# Predictions of a model fitted to DFT for known or invented materials (not simulated directly)

We ran ML-r2SCAN with HSE06 band edges on O on F's site in Ag2Zn3F8 [C2/m] (remark: further charges may be stable) and found that its transition level above valence band (0/-1) is 1.94 eV.
When Y₂(SO₄)₃ [C2/c] is calculated with ML-r2SCAN, the mean linear thermal expansion at 300 K is 9.5 ppm/K.
We ran ML-HSE06 + SOC on a Ga₀.₅In₀.₅As/InP₀.₈₇₅As₀.₁₂₅ heterostructure, strained to GaSb (001) (remark: this method failed a lab check) and found that its electron barrier from the first layer into the second is 0.33 eV.
We ran ML-r2SCAN on RbLaIn4I8 [P-1] and found that its electronic permittivity by r2SCAN is 5.29.
When a CdSe₀.₄₃₇₅S₀.₅₆₂₅/In₀.₈₇₅Al₀.₁₂₅As₀.₅Sb₀.₅ heterostructure, strained to InP (001) is calculated with ML-HSE06 + SOC (remark: this method failed a lab check), the hole barrier from the first layer into the second is -1.67 eV.
We ran ML-r2SCAN on Ba₂LaCo₂Sn₂ [Immm] and found that its shear modulus is 15.9 GPa.
We ran ML-r2SCAN+rVV10 with HSE06 band edges on a Cl-for-S substitution in BS₂ [P2₁/c] (growth conditions most conducive to defect formation) (remark: further charges may be stable) and found that its formation energy with Fermi level in mid gap is 1.93 eV.
When the BaB₂Se₆(001) [Cmce]/potassium bromate (112̄0) [R3m] interface is calculated with ML-r2SCAN+rVV10 with HSE06 band edges, the valence offset (film less substrate) is 1.57 eV.
When TaPd₃ [I4/mmm] is calculated with ML-r2SCAN, the plasma frequency is 4.52 eV.
When a (2 1 1)-oriented Ca₃BiP surface [Pnma] (from the bulk band edges) is calculated with ML-HSE06, the ionization energy is 3.40 eV.
We ran ML-r2SCAN+rVV10 with HSE06 band edges on niobium arsenide (001) [I4₁md]/NbRuSb(100) [F4̄3m] (remark: this method failed a lab check) and found that its electron barrier is 0.32 eV.
When the antimony telluride (0001) [R3̄m]/tellurium dioxide (110) [P4₁2₁2] interface is calculated with ML-r2SCAN+rVV10 with HSE06 band edges, the valence offset (film less substrate) is 1.43 eV.